Predictions of a model fitted to DFT for real and hypothetical materials (not simulated directly)

With ML-r2SCAN+rVV10 with HSE06 band edges, we obtain for a phosphorus interstitial in trigonal BiCuP₂Se₆ (P3̄1c) (remark: further charges may be stable) a charge-state transition level (+/0) referenced to the VBM of 0.70 eV.
Calculations on sulfur-site nitrogen in monoclinic GeSSe (P2₁/c) with ML-r2SCAN+rVV10 with HSE06 band edges (remark: further charges may be stable) yield a charge-state transition level (+/0) referenced to the VBM of 0.46 eV.
Calculations on oxygen-site iridium in orthorhombic O₆ScY₃ (Cmc2₁) with ML-HSE06 hybrid DFT (remark: further charges may be stable) yield a charge-state transition level (+/0) referenced to the VBM of 2.61 eV.
With ML-r2SCAN with HSE06 band edges, we obtain for a calcium monovacancy in orthorhombic calcium pyroniobate (Cmc2₁) (remark: further charges may be stable) a charge-state transition level (+/0) referenced to the VBM of 1.36 eV.
Calculations on arsenic-site fluorine in rhombohedral AsLaSeSr (R3m) with ML-r2SCAN+rVV10 with HSE06 band edges (remark: further charges may be stable) yield a charge-state transition level (+/0) referenced to the VBM of 1.34 eV.
Calculations on oxygen-site chlorine in orthorhombic BiO₄Sc (Cmmm) with ML-r2SCAN with HSE06 band edges (remark: further charges may be stable) yield a charge-state transition level (+/0) referenced to the VBM of 1.72 eV.
With ML-r2SCAN+rVV10 with HSE06 band edges, we obtain for Al on Mg's site in LaMg3Bi3 (R-3) (remark: further charges may be stable) a charge-state transition level (+/0) referenced to the VBM of 0.92 eV.
With ML-r2SCAN with HSE06 band edges, we obtain for O vacancy in RbH2PO4 (P21/m) (remark: further charges may be stable) a charge-state transition level (+/0) referenced to the VBM of 2.52 eV.
Calculations on sulfur-site fluorine in rhombohedral tungsten disulfide (R3m) with ML-HSE06 hybrid DFT (remark: further charges may be stable) yield a charge-state transition level (+/0) referenced to the VBM of 0.77 eV.
With ML-HSE06 hybrid DFT, we obtain for phosphorus-site boron in tetragonal Ca₄GeP₄ (P4₂/nmc) (remark: further charges may be stable) a charge-state transition level (+/0) referenced to the VBM of 0.46 eV.
Calculations on an oxygen interstitial in rhombohedral silver tantalate (R3̄c) with ML-HSE06 hybrid DFT (remark: further charges may be stable) yield a charge-state transition level (+/0) referenced to the VBM of 0.72 eV.
Calculations on gallium-site silicon in monoclinic BiGaIn₂S₆ (P2₁/m) with ML-HSE06 hybrid DFT (remark: further charges may be stable) yield a charge-state transition level (+/0) referenced to the VBM of 2.63 eV.